At the ML-DFT (r2SCAN) level, intermetallic Mg3Ga3Sn (#176) shows a resistivity at 300 K of 20 μΩ cm.

According to ML-r2SCAN+rVV10, the scandium tungsten oxide Sc2WO6 (#136) has an energy of formation of -3.3 eV per atom.

According to ML-DFT (r2SCAN), Mg4O(PO4)2 (P21/c) has an electronic permittivity by r2SCAN of 2.5.

According to ML-DFT (r2SCAN), Ba2LuHfHO5 (#26) has an electronic permittivity by r2SCAN of 4.2.